Estimates, from a fitted model

Columns: ML-estimated bulk modulus [GPa]; ML-estimated shear modulus [GPa]; ML-estimated mean atomic volume [Å³]; ML-estimated Debye θ [K]; ML-estimated formation enthalpy [eV/atom]
Ba2YCu2.97Cr0.03O6.85: 110 62 13.39 400 -2.15
LaMg7O12: 138 81 10.50 660 -2.66
CrLiMn: 59 34.8 14.44 360 0.02
H11MgY3: 67 49.8 9.54 560 -0.54
Bi8Gd3: 52 17.2 29.8 130 -0.58
CaZn4O8: 106 32.5 12.52 390 -1.56
BaMoO7PbRu: 72 32.2 14.64 270 -1.96
NdFePO0.5F0.5: 103 55 16.21 350 -2.12
Mn1.63Co0.8Fe0.47Ca0.12Al1.98Si3O12: 179 97 9.81 720 -2.86
Hf6O34P8Zr: 110 56 14.23 480 -3.16
Ga4Ge2HoMn: 86 45.9 17.91 310 -0.40
NiPt3: 256 84 14.11 280 -0.05
BPtTe2: 63 27.8 21.3 200 -0.17